ML-r2SCAN with HSE06 band edges gives the O self-interstitial in Pb15TiO17 in Pmm2 (remark: further charges may be stable) a (0/-) acceptor level above the valence band of 1.0 eV.
ML-r2SCAN with HSE06 band edges predicts that O at the F position in Ag2Zn3F8 in C2/m (remark: further charges may be stable) has a (0/-) acceptor level above the valence band of 1.9 eV.
ML-HSE06 gives Mn at the In position in AgCd2InS4 in I-42m (remark: further charges may be stable) a (0/-) acceptor level above the valence band of 0.5 eV.
ML-HSE06 gives Se at the Cl position in RaZnCl2F2 in Cmc2_1 (remark: further charges may be stable) a (0/-) acceptor level above the valence band of 2.4 eV.